Values estimated by a neural network for real and hypothetical materials (not first-principles results):

Calculations on a neutral Sc vacancy in Sc3PdGa3 in C2/m (Sc-rich) with ML-DFT-r2SCAN yield an E_form of 2.93 eV.
With ML-r²SCAN+U, we obtain for a neutral O vacancy in BaSrZn2O6 in Pm-3m (O-rich) an E_form of -0.50 eV.
Calculations on a neutral copper vacancy in CuAg2Au in P4mm, No. 99 (copper-rich environment) with ML-DFT-r2SCAN yield an E_form of 0.47 eV.
With ML-DFT-r2SCAN, we obtain for a neutral carbon vacancy in YZrC2 in R-3m, No. 166 (carbon-rich environment) an E_form of -0.28 eV.
Calculations on a neutral oxygen vacancy in Ca8Rh3RuO16 in I-4, No. 82 (oxygen-rich environment) with ML-DFT-r2SCAN yield an E_form of 2.91 eV.
With ML-DFT-r2SCAN, we obtain for a neutral iron vacancy in HfNb3Fe4 in R-3m, No. 166 (iron-rich environment) an E_form of 1.30 eV.
Calculations on a neutral phosphorus vacancy in diiridium phosphide in Pnma, No. 62 (phosphorus-rich environment) with ML-DFT-r2SCAN yield an E_form of 2.69 eV.
With ML-DFT-r2SCAN, we obtain for a neutral ruthenium vacancy in LaCu3Ru4Te12 in Im-3, No. 204 (ruthenium-rich environment) an E_form of 1.02 eV.
Calculations on a neutral hafnium vacancy in Hf3ZrSi2 in Cmmm, No. 65 (hafnium-rich environment) with ML-DFT-r2SCAN yield an E_form of 2.65 eV.
Calculations on a neutral scandium vacancy in Sc2AgIrC in P4/mmm, No. 123 (scandium-rich environment) with ML-DFT-r2SCAN yield an E_form of 4.00 eV.
Calculations on a neutral nitrogen vacancy in BaSrCo2N2 in P4/nmm, No. 129 (nitrogen-rich environment) with ML-r²SCAN+rVV10 yield an E_form of 3.45 eV.
With ML-r²SCAN0, we obtain for a neutral sulfur vacancy in LaVS4 in Pnna, No. 52 (sulfur-rich environment) an E_form of 1.60 eV.
Calculations on a neutral S vacancy in Ni3(VS4)2 in P21/c (S-rich) with ML-r²SCAN+U yield an E_form of 1.59 eV.
With ML-DFT-r2SCAN, we obtain for a neutral iron vacancy in iron monoaluminide in Pm-3m, No. 221 (iron-rich environment) an E_form of 0.53 eV.
With ML-DFT-r2SCAN, we obtain for a neutral carbon vacancy in Zr6In2C in Fm-3m, No. 225 (carbon-rich environment) an E_form of 2.41 eV.
With ML-r²SCAN+rVV10, we obtain for a neutral O vacancy in Li2Nb7Bi3O23 in P-3m1 (O-rich) an E_form of 4.13 eV.